{"formula": "RbAsSeS5", "sg": "Pmn21", "case": "(122) surface plane", "xc": "ML-r2SCAN+rVV10", "E_surf [J/m2]": 0.22}
{"formula": "Pt2ScSi2", "sg": "P4/mbm", "case": "(201) surface plane", "xc": "ML-r2SCAN meta-GGA", "E_surf [J/m2]": 1.21}
{"formula": "MnAs2O2F4", "sg": "P21/c", "case": "(001) surface plane", "xc": "ML-r2SCAN+rVV10", "E_surf [J/m2]": 0.19}
{"formula": "MgY5Sb4", "sg": "I4/m", "case": "(110) surface plane", "xc": "ML-r2SCAN meta-GGA", "E_surf [J/m2]": 0.78}
{"formula": "Pt3CrY2Si4", "sg": "P-4m2", "case": "(112) surface plane", "xc": "ML-r2SCAN meta-GGA", "E_surf [J/m2]": 1.49}
{"formula": "NaLa(CN2)2", "sg": "P21/m", "case": "(110) surface", "xc": "ML-r2SCAN meta-GGA", "E_surf [J/m2]": 0.49}
{"formula": "Sn4AuCs3", "sg": "F-43m", "case": "(311) surface plane", "xc": "ML-r2SCAN meta-GGA", "E_surf [J/m2]": 0.23}
{"formula": "CuRh2Zr", "sg": "P4/mmm", "case": "(211) surface plane", "xc": "ML-r2SCAN meta-GGA", "E_surf [J/m2]": 2.29}